ML-DFT (r2SCAN) gives a BeCa/Al₂O₃ gate stack, interfacial oxygen 7 nm⁻² (remark: a learned potential made the glass) a unrelaxed work of separation of 2.49 J/m².
ML-r²SCAN+rVV10 with HSE06 band edges gives single-layer MoSi₂N₄ contacted by AuIn₂(111) (remark: this method failed a lab check) an electron barrier of 0.26 eV.
ML-r²SCAN+rVV10 gives Y5Sc4Pd4 in I4/m a shear modulus of 17.7 GPa.
ML-DFT (r2SCAN) gives the (011) surface of La3In3Te2S6 in C2221 an ionization potential of 5.19 eV.
ML-DFT (r2SCAN) predicts that the (001) surface of K2Y3UGe3ClO14 in P2/c (from the bulk band edges) has an ionization potential of 7.02 eV.
ML-r²SCAN+rVV10 gives Ba₄Sb₂O(001) on PdTe(10-10) (remark: this method failed a lab check) a work of separation of 0.86 J/m².
ML-r²SCAN+rVV10 gives a dilute Y impurity in arsenic in R-3m a heat of solution from its element of -1.21 eV.
ML-r²SCAN+rVV10 predicts that copper barium chromium telluride (CuBaCr₂Te₆) in P-4m2 has a predicted band gap of 0.00 eV.
ML-DFT (r2SCAN) predicts that CaSi₆ON₈ in Imm2 has a static dielectric constant of 12.5.
ML-r²SCAN with HSE06 band edges gives Ta₃B₄ on c-BN(110) (remark: this method failed a lab check) an electron barrier of 3.04 eV.
ML-DFT-LDA predicts that Sc₄Ni₇GeIrAu₇ in I4/mmm has a shear modulus of 58 GPa.
ML-DFT (r2SCAN) gives barium palladium antimonide (BaPd₂Sb) in Fm-3m a formation energy of -0.62 eV per atom.
ML-DFT (r2SCAN) predicts that a dilute Sr impurity in omega-titanium has a heat of solution from its element of 3.41 eV.
ML-hybrid DFT (HSE06) predicts that Dy₉S₈F₁₁ in Imm2 (remark: 4f levels left out) has a predicted band gap of 2.28 eV.
ML-DFT (r2SCAN) predicts that calcium selenide (CaSe₂) in Pnma has an electronic permittivity of 9.5.
ML-r²SCAN+rVV10 predicts that WSi₂(001) on Ca₂SnO₄(101) (remark: this method failed a lab check) has a work of separation of 1.84 J/m².